# Learned estimates of DFT results for materials that may not exist

Task: estimate the ML-r2SCAN+U shifted to the HSE06 gap result for CsGaFeF6 (cesium gallium iron fluoride) [C2, #5].
Answer: νd 67

Q: What does ML-r2SCAN shifted to the HSE06 gap give for Mg2VO4 (magnesium vanadium oxide) [Cm, #8]?
A: The νd is 16.2.

Task: estimate the ML-r2SCAN shifted to the HSE06 gap result for Ca6Mg3PaGeN9 [I41/a, #88].
Answer: νd 14.9

Q: What does ML-r2SCAN shifted to the HSE06 gap give for K3MgCd2F9 (potassium magnesium cadmium fluoride) [P-3m1, #164]?
A: The νd is 86.

Q: What does ML-r2SCAN+rVV10 shifted to the HSE06 gap give for CsNa2TeCl [Cmcm]?
A: The νd is 14.2.

Q: What does ML-r2SCAN with independent particles and HSE06's gap give for MgSnO2 (magnesium tin oxide) [Pca21, #29]?
A: The νd is 10.0.

Task: estimate the ML-r2SCAN shifted to the HSE06 gap result for Na2HBO2 [I-4, #82].
Answer: νd 51.7

Q: What does ML-r2SCAN+U+rVV10 shifted to the HSE06 gap give for V(AsF3)2(AsF6)2 [P21/c]?
A: The νd is 50.0.

Q: What does ML-r2SCAN shifted to the HSE06 gap with spin–orbit coupling give for BaSr2CdF8 [I4/mmm]?
A: The νd is 83.

Q: What does ML-r2SCAN+rVV10 shifted to the HSE06 gap give for Cs3RbS2H6 [P-3m1]?
A: The νd is 22.8.

Q: What does ML-r2SCAN+U shifted to the HSE06 gap give for Tl3Zn2PbF9 [Cmc21]?
A: The νd is 31.2.

Q: What does ML-r2SCAN shifted to the HSE06 gap give for Sr2PrSbO6 [Fm-3m, #225]?
A: The νd is 43.6.

Task: estimate the ML-r2SCAN shifted to the HSE06 gap result for SrBe2(PO4)2 [P21/c].
Answer: νd 90

Task: estimate the ML-r2SCAN shifted to the HSE06 gap result for Li5AlSi2O8 [P1, #1].
Answer: νd 74

Q: What does ML-r2SCAN shifted to the HSE06 gap give for BaGaH5 (barium gallium hydride) [Pmn21, #31]?
A: The νd is 22.7.

Q: What does ML-r2SCAN+rVV10 shifted to the HSE06 gap give for C12H8N2O9As2VFe2 [P-1, #2]?
A: The νd is 14.8.

Task: estimate the ML-r2SCAN shifted to the HSE06 gap result for Ca3Al2CeO8 [P21].
Answer: νd 30.1

Task: estimate the ML-r2SCAN+rVV10 shifted to the HSE06 gap result for C7H4F2O2 [P21/c, #14].
Answer: νd 17.6

Q: What does ML-r2SCAN+rVV10 shifted to the HSE06 gap give for C14H21ClO3 [P21]?
A: The νd is 44.5.

Task: estimate the ML-r2SCAN shifted to the HSE06 gap result for GaVO4 [P-1].
Answer: νd 26.0

Q: What does ML-r2SCAN shifted to the HSE06 gap give for Na5BiU4O16 (sodium bismuth uranium oxide) [I4/mmm, #139]?
A: The νd is 19.2.

Task: estimate the ML-r2SCAN shifted to the HSE06 gap result for RbNb2O4(AsO4) [P21/c].
Answer: νd 27.7

Task: estimate the ML-r2SCAN shifted to the HSE06 gap with spin–orbit coupling result for La(OH)2I [P21/m, #11].
Answer: νd 25.9

Task: estimate the ML-r2SCAN shifted to the HSE06 gap result for Rb8AsSeO2F7 [Cmcm].
Answer: νd 38.3